ML-DFT (r2SCAN) predicts that Sc2PtAuAl4 [Amm2] has an imaginary part of the interband dielectric function at 1.25 eV of 30.3.